| Formula | Space group | Functional | Orientation-averaged linear expansion coefficient α(300 K) [ppm/°C] |
|---|---|---|---|
| Ca2Sr5Zn | Pbam | ML-r²SCAN | 19.4 |